Predictions of a model fitted to DFT for possibly hypothetical materials (not simulated directly)

hexagonal tungsten selenide WSe₂ (space group P6₃/mmc), nickel incorporated on the tungsten sublattice (NiW), under the most favorable growth conditions for the defect
functional: ML-r2SCAN+rVV10 with HSE06 band edges
remark: further charges may be stable
defect formation energy E^f for a mid-gap Fermi level: 2.45 eV

triclinic Mg₂B₂O₅, magnesium-site vacancy (VMg), under the most favorable growth conditions for the defect
functional: ML-r2SCAN with HSE06 band edges
remark: further charges may be stable
defect formation energy E^f for a mid-gap Fermi level: 0.70 eV

monoclinic strontium iron tantalum oxide Sr₂FeTaO₆ (space group C2/m), strontium-site vacancy (VSr), under the most favorable growth conditions for the defect
functional: ML-r2SCAN with HSE06 band edges
remark: further charges may be stable
defect formation energy E^f for a mid-gap Fermi level: 1.28 eV

tetragonal CsLuSi₄Te₁₀ (space group I4̄), manganese incorporated on the lutetium sublattice (MnLu), under the most favorable growth conditions for the defect
functional: ML-r2SCAN with HSE06 band edges
remark: further charges may be stable
defect formation energy E^f for a mid-gap Fermi level: 0.12 eV

triclinic SbPS₄ (space group P1̄), platinum incorporated on the sulfur sublattice (PtS), under the most favorable growth conditions for the defect
functional: ML-r2SCAN+rVV10 with HSE06 band edges
remark: further charges may be stable
defect formation energy E^f for a mid-gap Fermi level: 1.73 eV

Ba2Y2O5 (space group C2/m), Mg on Y's site, in the growth that favours it most
functional: ML-r2SCAN with HSE06 band edges
remark: further charges may be stable
defect formation energy E^f for a mid-gap Fermi level: 0.68 eV

orthorhombic calcium tin oxide CaSnO₃ (space group Pnma), nitrogen incorporated on the oxygen sublattice (NO), under the most favorable growth conditions for the defect
functional: ML-r2SCAN with HSE06 band edges
remark: further charges may be stable
defect formation energy E^f for a mid-gap Fermi level: 3.11 eV

trigonal ZrSeS (space group P3̄m1), manganese incorporated on the selenium sublattice (MnSe), under the most favorable growth conditions for the defect
functional: ML-r2SCAN+rVV10 with HSE06 band edges
remark: further charges may be stable
defect formation energy E^f for a mid-gap Fermi level: 1.50 eV

YWN3 (space group C2/c), Tm on Y's site, in the growth that favours it most
functional: ML-r2SCAN with HSE06 band edges
remark: further charges may be stable
defect formation energy E^f for a mid-gap Fermi level: 0.17 eV

MgZrN2 (space group I41/amd), Si on N's site
functional: an ML model of the study of a defect (r2SCAN, against HSE06's band edges)
remark: further charges may be stable
ΔH_f of the defect at E_F = E_VBM + E_g/2 in its most favorable growth limit: 4.58 eV

monoclinic C₉H₈N₄ (space group P2₁), nitrogen-on-carbon antisite defect (NC), under the most favorable growth conditions for the defect
functional: ML-r2SCAN with HSE06 band edges
remark: further charges may be stable
defect formation energy E^f for a mid-gap Fermi level: 1.36 eV

orthorhombic In₅AsP₄ (space group Cmc2₁), phosphorus-site vacancy (VP), under the most favorable growth conditions for the defect
functional: ML-r2SCAN+rVV10 with HSE06 band edges
remark: further charges may be stable
defect formation energy E^f for a mid-gap Fermi level: 1.77 eV